# Estimates from a network trained on simulations for materials that may not exist

formula  space group  system  functional  result
LiCoH3  Pm-3m  (211) surface  ML-r²SCAN  adsorption energy of H by r2SCAN -0.1 eV
Hf4CrCoN4 (0001) surface  R-3m  -  ML-r²SCAN  adsorption energy of NH3 by r2SCAN -1.3 eV